Machine-learning estimates for materials that may not exist (not simulated directly).

When tetragonal La₃GeTe₂As₅ in #139 is calculated with ML-r²SCAN+rVV10 (remark: without LO-TO splitting), the ω_max(Γ) is 234 cm⁻¹.
We ran ML-DFT (r2SCAN) on rhombohedral Ba₃CdSn₄O₁₂ in #146 (remark: without LO-TO splitting) and found that its ω_max(Γ) is 708 cm⁻¹.
We ran ML-r²SCAN+U on Ni3TeO6 in R3 (remark: without LO-TO splitting) and found that its ω_max(Γ) is 689 cm⁻¹.
We ran ML-r²SCAN+rVV10 on monoclinic C₆H₄BeN₄S₂ in #15 (remark: without LO-TO splitting) and found that its ω_max(Γ) is 3201 cm⁻¹.
When tetragonal Sr₂MnGe₂O₇ in #113 is calculated with ML-r²SCAN+U (remark: without LO-TO splitting), the ω_max(Γ) is 843 cm⁻¹.
We ran ML-DFT (r2SCAN) on trigonal MnCu₂GaS₄ in #152 (remark: without LO-TO splitting) and found that its ω_max(Γ) is 362 cm⁻¹.
We ran ML-DFT (r2SCAN) on cubic InPtSn in #216 (remark: without LO-TO splitting) and found that its ω_max(Γ) is 145 cm⁻¹.
We ran ML-r²SCAN+rVV10 on monoclinic YSO₄ in #11 (remark: without LO-TO splitting) and found that its ω_max(Γ) is 1139 cm⁻¹.
We ran ML-DFT (r2SCAN) on hexagonal Zn₅Ni₃Sb₃Pd₆Au₃ in #186 (remark: without LO-TO splitting) and found that its ω_max(Γ) is 235 cm⁻¹.
When tetragonal MgAu₂O₄ in #141 is calculated with ML-DFT (r2SCAN) (remark: without LO-TO splitting), the ω_max(Γ) is 656 cm⁻¹.
We ran ML-r²SCAN+rVV10 on orthorhombic RbErHgTe₃ in #63 (remark: without LO-TO splitting) and found that its ω_max(Γ) is 154 cm⁻¹.
We ran ML-DFT (r2SCAN) on monoclinic ScMo₂SbO₉ in #15 (remark: without LO-TO splitting) and found that its ω_max(Γ) is 998 cm⁻¹.
When orthorhombic Ba₆Sc₃InSb₄P₄ in #31 is calculated with ML-DFT (r2SCAN) (remark: without LO-TO splitting), the ω_max(Γ) is 346 cm⁻¹.
We ran ML-r²SCANh on Ba2PrSbO6 in R-3 (remark: without LO-TO splitting) and found that its ω_max(Γ) is 747 cm⁻¹.
When Tb3NS3 in Pnma is calculated with ML-DFT (r2SCAN) (remark: without LO-TO splitting), the ω_max(Γ) is 605 cm⁻¹.
When KNa3Al5Fe2S12 in Pnnm is calculated with ML-DFT (r2SCAN) (remark: without LO-TO splitting), the ω_max(Γ) is 508 cm⁻¹.